Neural-network predictions for materials that may not exist (not simulated directly).

ML-r2SCAN+rVV10 run on Zn4Ca12Se15S (R3m) finished: predicted Eg = 2.10 eV
ML-r2SCAN+rVV10 with HSE06 band edges run on cubic GaSb(110) on cubic BaSnO3(110) finished: ΔEv (GaSb relative to BaSnO3) = 3.16 eV
ML-HSE06 with spin–orbit coupling run on interface of HgxMg1−xSe (x = 0.0625) with AlxGa1−xAs (x = 0.25) grown on InP(110) (remark: this method failed a lab check) finished: ΔEv (Hg0.0625Mg0.9375Se relative to Al0.25Ga0.75As) = -1.66 eV
ML-r2SCAN run on In2Hg5S8(211) surface (I-4m2) finished: surface energy γ = 0.31 J/m²
ML-HSE06 run on CaSb2O6 (P-31m), (2-1-11) surface, from the bulk band edges finished: ionization energy = 8.79 eV
ML-r2SCAN+rVV10 run on melt-quenched amorphous SnO2-WO3-In2O3-ZnO (molar ratio 49.7:33.9:5.8:10.6) (remark: a learned potential made the glass) finished: energy of formation ΔEf = -1.92 eV per atom
ML-r2SCAN with hybrid band edges run on a-Si0.7Zr0.3O1.45N0.36 in contact with InP (remark: a learned potential made the glass; this method failed a lab check) finished: ΔEc (Si0.7Zr0.3O1.45N0.36 relative to InP) = 3.09 eV
ML-r2SCAN run on Zn5CuHf6 (Immm) finished: formation energy per atom = -0.20 eV per atom
ML-r2SCAN+rVV10 run on K3Ag5Ge3O6F9 (P3121) finished: predicted Eg = 0.00 eV
ML-r2SCAN+rVV10 with HSE06 band edges run on diantimony tritelluride (Sb2Te3) (R-3m), F dopant on a Te site (F_Te), in the growth that favours it most (remark: further charges may be stable) finished: defect formation energy with EF halfway between the VBM and CBM = 1.09 eV
ML-r2SCAN+rVV10 with HSE06 band edges run on cubic C(100) on tetragonal ThOSe(001) finished: ΔEv (C relative to ThOSe) = 0.18 eV
ML-r2SCAN+rVV10 run on U4P15H15N2O3 (Pnma) finished: formation energy per atom = -0.65 eV per atom
ML-r2SCAN run on Sc3RuC4 deposited on Cd2SeTe(001) finished: interfacial energy = -0.77 J/m²
ML-HSE06 with spin–orbit coupling run on interface of Si1−xGex (x = 0.65625) with InxGa1−xSb (x = 0.1875) grown on InAs0.1875P0.8125(001) (remark: this method failed a lab check) finished: ΔEc (In0.1875Ga0.8125Sb relative to Si0.34375Ge0.65625) = 0.60 eV
ML-r2SCAN run on a-Co64P30Ni6 (remark: a learned potential made the glass) finished: energy of formation ΔEf = -0.23 eV per atom
an ML model of the study of a defect (r2SCAN, against HSE06's band edges) run on BeCN2 (I-4m2), interstitial Ni (remark: further charges may be stable) finished: E_f(defect) at EF = (EV + EC)/2 for the most favorable chemical potentials = 3.69 eV
ML-r2SCAN run on Nb8CrBi7O32 (P1) finished: formation energy per atom = -2.35 eV per atom
ML-r2SCAN run on AgHf gate on a-Al2O3 (remark: a learned potential made the glass) finished: unrelaxed Wad = 1.52 J/m²
ML-r2SCAN run on Hg5Sr3K(0001) surface (P6/mmm) finished: WF = 2.21 eV
ML-r2SCAN+rVV10 run on Pt2Pd3GaBi4 (P-4m2) finished: predicted Eg = 0.00 eV
ML-HSE06 with spin–orbit coupling run on interface of In0.625Al0.125Ga0.25As with GaAs1−xSbx (x = 0.1875) grown on InAs(110) (remark: this method failed a lab check) finished: ΔEc (GaAs0.8125Sb0.1875 relative to In0.625Al0.125Ga0.25As) = -0.04 eV
ML-r2SCAN+rVV10 run on melt-quenched amorphous B2O3-SnO2-TiO2 (molar ratio 44.9:47.8:7.2) (remark: a learned potential made the glass) finished: energy of formation ΔEf = -2.23 eV per atom
ML-r2SCAN+rVV10 run on K(110) on SiO2(111) (α-cristobalite structure) (remark: this method failed a lab check) finished: work of separation = 0.94 J/m²
ML-r2SCAN run on hexagonal perovskite Ta4Ba5O15 finished: αV/3 at 300 K = 11.1 10⁻⁶/K
ML-DD-r2SCANH with spin-orbit coupling run on ReNb3Li4O13 (I4/m) finished: predicted Eg = 4.51 eV
ML-PBEsol run on AlNb6Sb(312) surface (Pm-3) finished: surface energy γ = 2.21 J/m²
ML-r2SCAN run on LaIr5 deposited on InGaAs2(001) finished: interfacial energy = -0.51 J/m²
ML-r2SCAN+rVV10 with HSE06 band edges run on 1T'-MoTe2(001)/thortveitite-type In2Si2O7(110) stack (remark: this method failed a lab check) finished: electron Schottky barrier = 1.45 eV
ML-r2SCAN run on Y4B2Pb3S12 (C2221), at 300 K finished: monoisotopic lattice thermal conductivity = 0.61 W/mK
ML-r2SCAN+rVV10 run on tetragonal FePt(001) covered by L12 CuAu3(100) (remark: this method failed a lab check) finished: work of separation = 3.95 J/m²
ML-r2SCAN with HSE06 band edges run on Bi3InO6 (R-3), Fe on In's site, in the growth that favours it most (remark: further charges may be stable) finished: defect formation energy with EF halfway between the VBM and CBM = 0.01 eV
ML-r2SCAN run on Bi2In32TlP31F8 (P1) finished: ε_elec from r2SCAN = 9.5